{"compound": "Ga2Pd3AuNb2", "space_group": "P3m1", "method": "ML-DFT (r2SCAN)", "avg. Im ε_inter for λ from 800 to 2500 nm": 30.9}
{"compound": "amorphous Si59B21Al20 oxynitride with 50% N", "method": "ML-r²SCAN+rVV10", "remark": "a learned potential made the glass", "mean coordination of the cations": 3.81}
{"compound": "PAuGa2Te4", "space_group": "I-4", "method": "ML-r²SCAN+rVV10", "average phonon frequency [cm⁻¹]": 135}
{"compound": "C18H16BNO4", "space_group": "Cc", "method": "ML-r²SCAN+rVV10 shifted to the HSE06 gap", "refractive index at a wavelength of 589 nm": 1.89}
{"compound": "Ra2GeS4", "space_group": "P21/m", "method": "ML-r²SCAN+rVV10", "estimated Eg^dir (with SOC) [eV]": 2.82}
{"compound": "MoErC2", "space_group": "Pnma", "method": "ML-DFT (r2SCAN)", "density of states at the Fermi level [per eV per atom]": 0.336}
{"compound": "junction between indium arsenide and In0.875Al0.0625Ga0.0625P, strained to In0.5Al0.5As (001)", "method": "ML-HSE06 + SOC", "estimated band gap of the second layer [eV]": 1.47}
{"compound": "AgScMnSe3", "space_group": "P21/m", "method": "ML-r²SCAN+rVV10", "ΔE to next VB (same spin) [eV]": 0.118}
{"compound": "Y2BC", "space_group": "Cmcm", "method": "ML-DFT (r2SCAN)", "smallest eigenvalue of the unscreened plasma frequency tensor [eV]": 1.66}
{"compound": "CoIn3ScS7", "space_group": "Cc", "method": "ML-r²SCAN+rVV10 shifted to the HSE06 gap", "optical absorption edge at 10 μm⁻¹ (direct transitions only) [eV]": 2.99}
{"compound": "CuY3SiS7", "space_group": "P63", "method": "ML-r²SCAN and HSE06", "highest thickness coupling coefficient k_t² [%]": 15.73}
{"compound": "Ni3Ag", "space_group": "C2/c", "method": "ML-DFT (r2SCAN)", "visible transmittance T_vis at a film thickness of 10 nm [%]": 25.8}
{"compound": "ordered Ti0.5Zr0.5CrC2", "space_group": "P2/m", "method": "ML-DFT (r2SCAN)", "imaginary permittivity ε″ at 633 nm": 19.2}
{"compound": "Cu2Si3PtSe3S6", "space_group": "C2/m", "method": "ML-hybrid DFT (HSE06)", "normal-incidence reflectivity from ε∞": 0.189}
{"compound": "NiCu2O3", "space_group": "Pmmn", "system": "temp. 300 K", "method": "ML-DFT (r2SCAN)", "wavenumber below which vibrational modes carry 50% of the heat current [cm⁻¹]": 64.3}
{"compound": "Nb5Se3", "space_group": "P63/mcm", "method": "ML-DFT (r2SCAN)", "phonon contribution to the Helmholtz free energy (T = 50 K) [meV per atom]": 31.4}